Approximate values: calculated results with some random noise added.

With the approximate r2SCAN (VASP, relaxed) functional, the electron Schottky barrier shift Δφ<sub>Bn</sub> for a-Ti<sub>0.50</sub>Si<sub>0.50</sub>/Si contact sample #18 with Si-site S in the film (site #3, neighbors 2 × Ti, 3 × Si) works out to about -0.4 eV.
According to approximate DFT (r2SCAN), the migration barrier in the (0 0 1) plane for migration of the Hf interstitial in 4H-carborundum (P6<sub>3</sub>mc, No. 186, charge state 0) (remark: The lowest form's or the saddle's largest moves, in the smaller cell and then in HSE06, add up to over 0.8 Å, so HSE06's value is less sure) equals 1.76 eV.
Method: approximate hybrid DFT (HSE06); property: solute segregation energy ΔE<sub>seg</sub> referenced to a bulk-like site in Ge; structure: Te in place of Ge or Si at the interface of Ge on Si(110) (1.59×10¹⁴ per cm²); value: 0.1 eV.
If you need the binding energy E<sub>b</sub> for Fermi level in the middle of the gap (positive if bound) for a substitutional P dopant adjacent to interstitial H (P<sub>Si</sub>–H<sub>i</sub>) in diamond cubic elemental silicon (Fd-3m, No. 227), approximate hybrid DFT (HSE06) gives 0.66 eV.
Approximate hybrid DFT (HSE06) puts the 3D migration energy barrier E<sub>m</sub> for migration of the Au interstitial in rock-salt magnesium monoxide (Fm-3m, No. 225, charge state -1) at about 1.2 eV.
For reference, the approximate hybrid DFT (HSE06) metastable double donor level (+2/+1) below E<sub>c</sub> for Al at the Ge position adjacent to N at the O position (AlGe–NO) in argutite (germanium(IV) oxide) is about 2.49 eV.
In approximate hybrid DFT (HSE06), the metastable donor level (+1/0) below E<sub>c</sub> associated with S at the O position adjacent to interstitial Cu (S<sub>O</sub>–Cu<sub>i</sub>) in monoclinic hafnium(IV) oxide (P2<sub>1</sub>/c, No. 14) (remark: a level of S_O–Cu_i may be missing) is about 0.56 eV.
For the binding energy E<sub>b</sub> for neutral pair from neutral constituents (positive if bound) of F at the O position adjacent to N at the O position (FO–NO) in wurtzite zinc monoxide (P6<sub>3</sub>mc, No. 186), approximate hybrid DFT (HSE06) yields 1.8 eV.
The entry for As in a void of the film (site 1, with 1 Ti, 4 Ge and 4 Si as neighbours) at a contact of amorphous Ti0.50(Si,Ge)0.50 on Si0.5Ge0.5, sample 3 records the approximate HSE06+SOC energy change on segregation from the bulk as about -0.8 eV.
This section concerns Li (interstitial) at the boundary between the Si<sub>0.5</sub>Ge<sub>0.5</sub> layer and the underlying Si(111) (1.95 × 10¹⁴ atoms per square centimeter) (remark: the alloy is an ordered stand-in), whose solute segregation energy ΔE<sub>seg</sub> referenced to a bulk-like site in Si in approximate hybrid DFT (HSE06) is -0.03 eV.
The metastable donor level (+1/0) above E<sub>v</sub> obtained with approximate hybrid DFT (HSE06) for In on Ga's site next to S on O's site in β-Ga2O3 (C2/m) is 1.20 eV.
